ML-r²SCAN+rVV10 gives MgGa2TeSe6 (C2/c) a heat of formation of -0.60 eV/atom.

ML-r²SCAN+rVV10 gives melt-quenched amorphous Al0.31Hf0.31P0.23Si0.15O1.96 (remark: a learned potential made the glass) a density (d) of 4.64 g/cm³.

ML-r2SCAN predicts that Sr2La2Co3Sn10Ru3 (Ibam) has a modulus of elasticity in shear of 47.9 GPa.

ML-r2SCAN predicts that Cu at infinite dilution in bct indium has a heat of solution with respect to the pure elemental solute of 0.77 eV.